Estimated by a model fitted to DFT

formula & space group & case & functional & remark & result \\
\hline
4H-SiC & P63mc & (S_Si + S_Si) complex & surrogate hybrid DFT (HSE06) & - & association energy (positive = bound) for neutral defects 0.99 eV \\
wurtzite GaN & P63mc & Ga on N's site next to Mn on Ga's site & estimated hybrid DFT (HSE06) & shallow levels aren't counted & (2+/+) thermodynamic transition level above the valence band edge 1.3 eV \\
2H-WSe2 & P63/mmc & Ca on W's site next to Cu on W's site & estimated hybrid DFT (HSE06) & - & association energy (positive = bound) for (Ca_W–Cu_W)× from Ca_W× + Cu_W× 1.31 eV \\
ordered Hf0.5Zr0.5O2 & Pc & (C_i + H_i) complex, long-range-ordered alloy & estimated hybrid DFT (HSE06) & - & association energy (positive = bound) for Fermi energy at the conduction band edge 0.46 eV \\